Q: What does ML-r²SCAN+rVV10 with HSE06 band edges give for W2C(101) on a BeSe(110) substrate, fit 2 (remark: this method failed a lab check)?
A: The electron barrier is 1.53 eV.

Task: estimate the ML-r2SCAN result for Al1 Fe2 Ge6 Y2 (space group Amm2).
Answer: bulk modulus 88 GPa

Task: estimate the ML-HSE06 result for lutetium orthoniobate (space group C2/c).
Answer: predicted band gap 5.22 eV

Task: estimate the ML-r²SCAN+rVV10 result for Cu2 Mo2 S5 (space group I-4m2).
Answer: energy of formation -0.62 eV per atom

Task: estimate the ML-r2SCAN result for F7 Mg2 O2 V1 (space group C2/m) (at 300 K).
Answer: isotopically pure lattice thermal conductivity 2.91 W/(m K)

Q: What does ML-RPBE give for the (0 0 1) Hf1 N1 W1 surface (space group P4/nmm)?
A: The adsorption energy of N by RPBE is 1.42 eV.

Q: What does ML-r2SCAN give for Ni13 Sr1 (space group Fm-3c)?
A: The resistivity at 300 K is 8.8 μΩ cm.

Q: What does ML-RPBE give for the (2 0 1) Ca1 Pd2 Y2 surface (space group P4/mbm)?
A: The adsorption energy of OH by RPBE is -2.19 eV.

Task: estimate the ML-r²SCAN+rVV10 with HSE06 band edges result for the As self-interstitial (As_i) in As1 In1 O3 (space group C2/m) (in the growth that favours it most) (remark: further charges may be stable).
Answer: formation energy with Fermi level in mid gap 3.00 eV

Task: estimate the ML-r²SCAN with HSE06 band edges result for ZnO(0001) contacted by YIr2 (remark: this method failed a lab check).
Answer: electron barrier -0.38 eV

Task: estimate the ML-r²SCAN+rVV10 result for a-Pb0.19Ge0.03Se0.78 (remark: a learned potential made the glass).
Answer: density 5.29 g/cm³

Q: What does ML-r²SCAN+rVV10 give for P63mc AlN(10-10) on P-62m SrAs(10-10) (remark: this method failed a lab check)?
A: The work of separation is 1.48 J/m².